Surrogate-model predictions

ML-predicted r2SCAN+rVV10 predicts that Hf5Te4 (110) grown on cobalt disilicide (111) has an interface separation energy of 1.47 J/m2.
ML-predicted r2SCAN+rVV10 predicts that Mo3Ge (111) grown on dititanium nitride (110) has an interface separation energy of 4.72 J/m2.
ML-predicted r2SCAN+rVV10 gives Fm-3m Cu(111) on I41/amd YSi2(101) an interface separation energy of 2.4 J/m2.
ML-predicted r2SCAN+rVV10 gives titanium digermanide (111) grown on bismuth oxysulfide (110) (remark: this method failed a lab check: work of separation) an interface separation energy of 0.62 J/m2.
ML-predicted r2SCAN+rVV10 predicts that P213 RhSi(111) on P-3m1 CaMg2As2(0001) (remark: this method failed a lab check: work of separation) has an interface separation energy of 1.91 J/m2.
ML-predicted r2SCAN+rVV10 predicts that gallium phosphide (110) grown on terbium oxytelluride (101) has an interface separation energy of 0.72 J/m2.
ML-predicted r2SCAN+rVV10 predicts that tantalum hemicarbide (0001) grown on SrAs (10-10) (remark: this method failed a lab check: work of separation) has an interface separation energy of 2.48 J/m2.
ML-predicted r2SCAN+rVV10 gives beryllium (0001)/Si-terminated trivanadium silicide (111) (remark: this method has passed no lab check, and failed one on pairs that react) a work of interfacial separation per unit area of 3.32 J/m2.
ML-predicted r2SCAN+rVV10 gives P-1 CaGe2O5(10-1) on I4/mmm Sr2ZnN2(001) an interface separation energy of 0.89 J/m2.
ML-predicted r2SCAN+rVV10 predicts that Rb2CaH4 (001) grown on trigonal silica (10-11) has an interface separation energy of 0.79 J/m2.
ML-predicted r2SCAN+rVV10 predicts that Fm-3m DyH2(110) on F-43m InAs(110) (remark: this method failed a lab check: work of separation) has an interface separation energy of 1.15 J/m2.
ML-predicted r2SCAN+rVV10 predicts that F-43m GaSb(110) on P63/mmc K3Bi(10-10) has an interface separation energy of 0.39 J/m2.
ML-predicted r2SCAN+rVV10 predicts that zinc gallium selenide (100) grown on cadmium diphosphide (100) has an interface separation energy of 0.29 J/m2.
ML-predicted r2SCAN+rVV10 gives lead selenide (111) grown on strontium chloride (111) an interface separation energy of 0.18 J/m2.
ML-predicted r2SCAN+rVV10 gives Pnma MoO3(100) on P-3m1 CaZn2P2(10-11) an interface separation energy of 0.79 J/m2.
ML-predicted r2SCAN+rVV10 predicts that ruthenium aluminide (100) grown on ruthenium (0001) has an interface separation energy of 5.13 J/m2.